UAgAu5O11F's ML-estimated volume per atom V₀ is 10.93 Å³ per atom.
Pa18O49's ML-estimated volume per atom V₀ is 14.80 Å³ per atom.